Machine-learning estimates, not calculations

{"formula": "4H-SiC", "sg": "P63mc", "case": "nearest-neighbor pair of a vacancy on the C site and As on the C site", "xc": "ML-HSE06", "remark": "shallow levels aren't counted", "thermodynamic charge transition level (+2/+1) from the valence band [eV]": 1.09}